Estimated by a model fitted to DFT

Within ML-predicted r2SCAN+rVV10, Ga(010) on LiGaO2(010) (β-NaFeO2 structure) (remark: this method failed a lab check: a work of adhesion's change between two substrates) is found to have a work of separation of 1.25 J/m².
Tl(0001) on N-ended Ta2N(−12−11) (ε-Fe2N structure) was studied in ML-predicted r2SCAN+rVV10 (remark: this method has passed no lab check, and failed one on pairs that react), where its work of separation equals 1.37 J/m².
Within ML-predicted r2SCAN+rVV10, the TaC (100)/cubic C (111) interface (remark: this method failed a lab check: work of separation) is found to have a work of separation of 3.95 J/m².
Within ML-predicted r2SCAN+rVV10, the Cu (100)/Sm2O2S (01-11) interface (remark: this method failed a lab check: work of separation) is found to have a work of separation of 1.07 J/m².
the NbC (100)/TiW (100) [bcc (100)] interface was studied in ML-predicted r2SCAN+rVV10, where its work of separation equals 5.1 J/m².
Within ML-predicted r2SCAN+rVV10, P63/mmc Nb2GaC(0001) on P-3m1 Hf2N2S(0001) (remark: this method failed a lab check: work of separation) is found to have a work of separation of 3.52 J/m².
Within ML-predicted r2SCAN+rVV10, the CuAl2 (101)/VB2 (10-12) interface is found to have a work of separation of 3.3 J/m².
the Ta (110)/ScPO4 (100) interface was studied in ML-predicted r2SCAN+rVV10 (remark: this method failed a lab check: a work of adhesion's change between two substrates), where its work of separation equals 1.17 J/m².